compound; space group; method; result
C18H13KFP; P-1; ML-r2SCAN+SOC; r²SCAN bandgap including SOC 3.50 eV
TlRuO3; P63cm; ML-r2SCAN+U; estimated electronic band gap E_g with SOC included 0.29 eV
Fe2CoNi; Fm-3m; ML-r²SCAN; absolute DOS spin polarization at E_F 73.4 %
Ca2LaTaO6; Pc; ML-r²SCAN; electron polaron mass 4.3 m₀
AgNiDyF6; P-31c; ML-r2SCAN+U; highest LO phonon frequency at Γ 487 1/cm
Ca3Ni2Sb3; Cmcm; ML-r²SCAN; estimated electronic band gap E_g with SOC included 0.00 eV
Zr2Cu3Al; Cmmm; ML-r²SCAN; Poisson's ratio (μ) 0.346
SrAg2O4; P42/mmc; ML-r²SCAN; electron DOS effective mass 3.2 m₀
BaIr4Ga6; I-42m; ML-r²SCAN; interband part of Im ε(ω) at a photon energy of 0.75 eV 48.2
NbMn2C2; R-3m; ML-GGA-PBEsol; elastic modulus (E) 265 GPa
Na8PbSeCl8; P-1; ML-r2SCAN+SOC; valence-band spin splitting 0.00 meV
RbTl2Zn2F7; P1; ML-r2SCAN shifted to the HSE06 gap; direct-transition absorption onset at α = 1 × 10⁴ cm⁻¹ 5.28 eV
CoPd2Te2; Ibam; ML-r²SCAN; vibrational free energy at 200 K -4.1 meV atom⁻¹
NbVTe3; P3m1; ML-r2SCAN+rVV10; volume 25.5 Å^3/atom
Ca7Ga4Ag9; Fmm2; ML-r²SCAN; density of states at the Fermi energy 0.479 per eV per atom
LaCu3O6; C2/c; ML-r2SCAN+U; specific heat at constant volume at 298 K 0.446 kJ/(kg K)